Estimated by a model fitted to DFT

Q: What does ML-predicted HSE06 give for Sr on Mo's site next to Ti on Mo's site in 2H-MoS2 [P63/mmc] (remark: shallow levels aren't counted)?
A: The (0/1-) thermodynamic transition level above the valence band edge is 0.21 eV.

Q: What does ML-HSE06 give for the Mn–vacancy complex ($\mathrm{Mn_{i}}$–$\mathrm{V_{O}}$) in theta-Al$_{2}$O$_{3}$ (remark: shallow levels aren't counted)?
A: The (2+/1+) thermodynamic transition level above the valence band edge is 2.87 eV.